melt-quenched amorphous germanium titanium lanthanum oxynitride (Ge₀.₄₈Ti₀.₃₅La₀.₁₇O₁.₃₄₆N₀.₃₈)
functional: ML-HSE06
remark: a learned potential made the glass
estimated gap with tail states: 3.51 eV

melt-quenched amorphous magnesium silicon oxynitride (Mg₀.₅Si₀.₅O₀.₈₄₆N₀.₄₃₆)
functional: ML-r2SCAN
remark: a learned potential made the glass
estimated gap with tail states: 3.20 eV